Estimates for ideal, clean interfaces

Within surrogate r2SCAN+rVV10, the Tc(10-10) [P6_3/mmc]/TiTc(100) [Pm-3m] interface is found to have a work of separation of 5.37 J/m².
Within surrogate r2SCAN+rVV10, the MoSe2(0001) [P6_3/mmc]/MoS2(0001) [P6_3/mmc] interface is found to have a work of separation of 0.41 J/m².
the Ta5N6(0001) [P6_3/mcm]/Ni3C(01-12) [R-3c] interface was studied in surrogate r2SCAN+rVV10, where its work of separation equals 4.14 J/m².
the Cu2ZnSnS4(100) [I-4]/KH(100) [Fm-3m] interface was studied in surrogate r2SCAN+rVV10, where its work of separation equals 0.51 J/m².
I-42d CuGaSe2(110) on Cmc21 HfGeTe4(010) was studied in surrogate r2SCAN+rVV10, where its work of separation equals 0.3 J/m².
the FeNi3(110) [Pm-3m]/La2O2Te(103) [I4/mmm] interface was studied in surrogate r2SCAN+rVV10 (remark: this method failed a lab check: work of separation), where its work of separation equals 1.49 J/m².
the Ni3Se2(01-12) [R32]/LaPd3(111) [Pm-3m] interface was studied in surrogate r2SCAN+rVV10, where its work of separation equals 1.54 J/m².
the TaB(010) [Cmcm]/GeF2(011) [P2_12_12_1] interface was studied in surrogate r2SCAN+rVV10 (remark: this method failed a lab check: work of separation), where its work of separation equals 3.31 J/m².
Within surrogate r2SCAN+rVV10, Ti-ended PbTiO3(100) with an AgMg(110) overlayer (remark: this method failed a lab check: a work of adhesion's change between two substrates) is found to have a work of separation of 1.31 J/m².
Within surrogate r2SCAN+rVV10, the LiCl(100) [Fm-3m]/CdCN2(01-12) [R-3m] interface is found to have a work of separation of 0.55 J/m².
the LaRu2(110) [Fd-3m]/IrO2(101) [P4_2/mnm] interface was studied in surrogate r2SCAN+rVV10, where its work of separation equals 3.77 J/m².
Within surrogate r2SCAN+rVV10, Pm-3m SrMg(110) on Pnma TiSi(110) is found to have a work of separation of 1.75 J/m².
Within surrogate r2SCAN+rVV10, the PdCoO2(01-12) [R-3m]/Tl2O(0001) [R-3m] interface (remark: this method failed a lab check: work of separation) is found to have a work of separation of 0.77 J/m².
the Ir2Si(001) [Pnma]/Be(10-11) [P6_3/mmc] interface was studied in surrogate r2SCAN+rVV10, where its work of separation equals 4.06 J/m².
Within surrogate r2SCAN+rVV10, P4/mmm FePt(001) on P63/mmc Ru(10-11) is found to have a work of separation of 5.25 J/m².
the Zn2SnO4(010) [Imma] [spinel (110)]/AgCuS(010) [Cmcm] interface was studied in surrogate r2SCAN+rVV10, where its work of separation equals 0.98 J/m².
Within surrogate r2SCAN+rVV10, the Co2FeSi(110) [Fm-3m]/Ta2AlC(0001) [P6_3/mmc] interface is found to have a work of separation of 5.05 J/m².
the CrO2(110) [P4_2/mnm]/KTbS2(10-14) [R-3m] interface was studied in surrogate r2SCAN+rVV10 (remark: this method failed a lab check: work of separation), where its work of separation equals 0.87 J/m².
the Co2FeAl(110) [Fm-3m]/Nb(100) [Im-3m] interface was studied in surrogate r2SCAN+rVV10, where its work of separation equals 4.06 J/m².
the IrO2(110) [P4_2/mnm]/TaNi2(001) [I4/mmm] interface was studied in surrogate r2SCAN+rVV10, where its work of separation equals 4 J/m².
the BeS(110) [F-43m]/Sr2Nb2O7(010) [Cmc2_1] interface was studied in surrogate r2SCAN+rVV10, where its work of separation equals 0.32 J/m².
Within surrogate r2SCAN+rVV10, the HfSiS(001) [P4/nmm]/InF3(10-14) [R-3c] interface (remark: this method failed a lab check: work of separation) is found to have a work of separation of 1.31 J/m².
Within surrogate r2SCAN+rVV10, P63/mmc Zr2InN(0001) on R-3m MgB9N(0001) (remark: this method failed a lab check: work of separation) is found to have a work of separation of 3.52 J/m².
I4/mmm Pt2Si(101) on Pmn21 Te2SO7(110) was studied in surrogate r2SCAN+rVV10 (remark: this method failed a lab check: work of separation), where its work of separation equals 0.69 J/m².